As for Cs2EuAlClF6, its ML-estimated elastic constant C44 is 19.1 gigapascals. Subject: Ca3YNi2B2N4 ML-estimated elastic constant C44
Hi, the value is 72 GPa.